Estimates, from a fitted model

# ML-estimated band gap [eV]; ML-estimated average atomic volume [Å^3]
Na2Cd3(GeS4)2, 2.87 24.1
NiSiO3, 4.65 10.12
Li₀.₅Zn₀.₅Ge₁.₅Ga₀.₅O₃, 3.45 13.92
CaHf₀.₂Zr₀.₈O₃, 5.50 12.86
PbI₃.₉₂Br₀.₀₈, 1.61 44.0
SiS1.8Se0.2, 3.18 24.7
Li1.98Rb0.02MgBr4, 6.73 24.0
Cs₂Sn(AsS₃)₂, 2.05 28.9